Formula & Space group & Case & Method & Lattice thermal conductivity along the c axis [W/m-K] \\
\hline
monoclinic CaLa2TiO6 & P2_1/c, #14 & at 300 K & ML-DFT (r2SCAN) & 2.73 \\
triclinic SrSc2(P2O7)2 & P-1, #2 & at 300 K & ML-DFT (r2SCAN) & 1.77 \\
monoclinic I2U4O11 & C2/m, #12 & at 300 K & ML-DFT (r2SCAN) & 1.55 \\
triclinic Mo2InSbSe4 & P1, #1 & at 300 K & ML-r²SCAN+rVV10 & 0.93 \\
monoclinic Mg2ErRuO6 & P2_1/c, #14 & at 300 K & ML-DFT (r2SCAN) & 2.93 \\
BiInO3 & P21/m & at 300 K & ML-DFT (r2SCAN) & 3.8 \\
BaSnTeO6 & P312 & at 300 K & ML-DFT (r2SCAN) & 3.9 \\
monoclinic InAsS4 & P2/m, #10 & at 300 K & ML-r²SCAN+rVV10 & 1.49 \\